Read every value below as a machine-learned estimate of what the stated method would give, not as a calculation or measurement. Some random noise has been added.

Density functional theory with ML-HSE06 puts the binding energy (drop in energy from two distant neutral defects to one neutral pair) for the centre in zinc-blende CdTe resulting from the capture of the Al_i defect by a single Cd vacancy at about 4.0 eV.
With exchange and correlation described by ML-HSE06, the defect-pair binding energy (all species neutral, positive for attraction) for an extra vanadium atom between lattice sites with an extra Sc atom between lattice sites as its nearest neighbour in zinc-blende GaP is about 1.23 eV.
System: a complex of Bi on the Al sublattice and C on the O sublattice at nearest-neighbour separation in θ-Al2O3; functional: ML-HSE06; complex binding energy (sum of the two neutral formation energies minus that of the neutral pair): 4.3 eV.
According to ML-HSE06, the neutral complex binding energy for vanadium at an interstitial site in the first coordination shell of substitutional Ag on the Ga site in GaSb equals about 1.7 eV.
System: a defect pair in SiC (F-43m) with one Bi atom in place of a host C atom next to the Si monovacancy; functional: ML-HSE06; pair dissociation energy (energy needed to split the neutral pair into isolated neutral defects): 8.03 eV.
The ML-HSE06 functional places the defect-pair binding energy (all species neutral, positive for attraction) for O at an interstitial site directly beside one Cl atom in place of a host O atom in anatase TiO2 at 1.45 eV.
In this work, the pair stabilization energy (energy saved by combining two neutral defects into a neutral complex) for hexagonal La2O3 containing Ga at a site normally held by La and an extra Na atom between lattice sites as nearest neighbours at the ML-HSE06 level is 1.2 eV.
For W substituting for Si and a single Hf vacancy in adjacent positions in the hafnon, HfSiO4 lattice, the pair binding strength (energy by which the neutral pair lies below its separate neutral constituents) at the ML-HSE06 level of theory is 5.2 eV.
For the 1NN complex of an adsorbed vanadium atom with substitutional P on the Se site in monolayer WSe2, the neutral-state binding energy at the ML-HSE06 level of theory is 1.25 eV.
The ML-HSE06 result for the neutral complex binding energy of CaF2 containing one Cu atom in an interstitial position and substitutional Mo on the Ca site as nearest neighbours is 0.81 eV.
Estimated binding energy (drop in energy from two distant neutral defects to one neutral pair) for Sb occupying one F site paired with an extra Cu atom between lattice sites at nearest-neighbour distance in CaF2 (ML-HSE06): about 4.14 eV.
Within the ML-HSE06 approximation, the neutral-pair binding energy for a complex of substitutional Al on the C site and the Ti_C substitutional defect at nearest-neighbour separation in diamond takes the value about 1.9 eV.
ML-HSE06 puts the pairing energy (isolated neutral defects minus neutral pair, positive if bound) for BAs (F-43m) containing Sc substituting for B and Ni at a site normally held by B as nearest neighbours at 0.68 eV.
